Surrogate-model predictions

* 4H-SiC in P63mc, Pt on the Si sublattice and Cl substituting for C side by side: surrogate HSE06 neutral-state association energy 4.51 eV
* CuAu-type InGaAs2, nearest-neighbour configuration of Ag on the In sublattice and the Mo_Ga substitutional defect, an ordered alloy: surrogate HSE06 binding energy (positive if they attract) (Ag_In(-2) + Mo_Ga(+1) → Ag_In–Mo_Ga(-1)) 0.51 eV
* quartz (SiO2) in P3221, Y_Si substitutional defect immediately neighbouring Li at an interstitial site: estimated HSE06 binding energy (positive if they attract) (Y_Si(0) + Li_i(+1) → Y_Si–Li_i(+1)) 0.72 eV
* C-type Y2O3, complex of Al substituting for Y and C substituting for Y: ML-predicted HSE06 charge-conserving binding energy for Al_Y(-1) + C_Y(-4) → Al_Y–C_Y(-5) 0.62 eV
* diamond cubic Si, nearest-neighbour pair of a single Fe interstitial and the K interstitial: ML-predicted HSE06 binding energy (positive if they attract) (Fe_i(0) + K_i(+1) → Fe_i–K_i(+1)) 0.19 eV
* w-AlN, As on N's site next to Mg on Al's site: surrogate HSE06 defect-pair binding energy for As_N(+2) + Mg_Al(0) → As_N–Mg_Al(+2) 2.02 eV
* diamond-cubic Ge in Fd-3m, antimony at a germanium site next to tantalum substituting for germanium: ML-HSE06 binding energy, neutral complex from neutral partners 0.16 eV
* Si2N2O in Cmc21, interstitial Na with Na at a site normally held by Si as its nearest neighbour: ML-predicted HSE06 binding energy at E_F = the valence band's top 0.2 eV
* h-BN, chromium interstitial beside substitutional barium on the boron sublattice: estimated HSE06 defect-pair binding energy for Ba_B(0) + Cr_i(+2) → Ba_B–Cr_i(+2) 1.9 eV
* bixbyite In2O3 in Ia-3, one Be atom in place of a host In atom and Zr occupying one In site side by side: ML-predicted HSE06 binding energy, neutral complex from neutral partners 1.99 eV
* rutile SnO2, Mg_Sn substitution paired with Si on the Sn site: estimated HSE06 Fermi-level-dependent binding energy at the conduction band's bottom 0.27 eV
* monoclinic ZrO2 in P21/c, lutetium substituting for zirconium beside gallium substituting for zirconium: ML-HSE06 pair binding energy at total charge -2 -0.02 eV
* rutile TiO2, Ga_Ti-Ta_Ti complex: ML-predicted HSE06 binding energy associated with Ga_Ti(0) + Ta_Ti(+1) → Ga_Ti–Ta_Ti(+1) 0.06 eV
* rutile GeO2, Mo_Ge-Te_O pair: surrogate HSE06 neutral complex dissociation energy 0.49 eV
* monoclinic HfO2 in P21/c, Cd atom occupying a Hf site paired with Sn substituting for Hf: estimated HSE06 fixed-charge binding energy (q = -4) -0.53 eV
* B3 AlAs, extra Li atom between lattice sites next to a single Be interstitial: ML-estimated HSE06 binding energy (positive if they attract) (Be_i(0) + Li_i(+1) → Be_i–Li_i(+1)) 0.34 eV